Estimates for ideal, clean interfaces

Calculations on P63/mmc Tc(10-11) on P42/mnm SnO2(101) with surrogate r2SCAN+rVV10 (remark: this method failed a lab check: work of separation) yield a work of separation of 3.06 J m-2. With surrogate r2SCAN+rVV10, we obtain for Hf(101̄0) on top of MgAg(100) a work of separation of 2.78 J m-2.